According to ML-r2SCAN, Sr9YZn8Au6 (P-3m1) has an incompressibility of 37.9 GPa. At the ML-HSE06 level, Al$_{2}$As$_{2}$GaLiTe$_{2}$ (P$\bar{4}$m2) shows an estimated bandgap of 1.88 eV. According to ML-r²SCAN+rVV10, Tl2ZrCl5F (I4mm) has a m$_{h}$* of 1.18 mₑ. At the ML-r2SCAN level, a (0001)-oriented surface of Mg$_{2}$S$_{8}$Sc$_{3}$V (R$\bar{3}$m) shows an ionization potential of 4.71 eV. At the ML-r²SCAN+rVV10 with HSE06 band edges level, a film of cubic MgS(100) on rhombohedral RbLaO$_{2}$(10$\bar{1}$4), fit 2 shows a VBM of MgS relative to RbLaO$_{2}$ of 0.68 eV. According to ML-r²SCAN with HSE06 band edges, InAlAs$_{2}$(001) with a CuS overlayer (remark: this method failed a lab check) has an electron Schottky barrier of 0.66 eV. At the ML-r²SCAN+rVV10 level, amorphous Hf55Ga31Si8Zr6 oxide (remark: a learned potential made the glass) shows a mass density (ρ) of 7.47 g/cm3. According to ML-r2SCAN, cubic silver niobium oxide has a m$_{h}$* of 1.68 mₑ.